O5PoSr2 [No. 15] by ML-HSE06 => predicted VBM–CBM gap 2.7 eV
Mg2O4SW [No. 14] by ML-r2SCAN => predicted VBM–CBM gap 2.2 eV
GeO16Ti7 [No. 7] by ML-r2SCAN => modulus of rigidity (G) 92 GPa
Hg6AsN [P21212] by ML-r2SCAN+rVV10 => ΔHf 0.2 eV atom⁻¹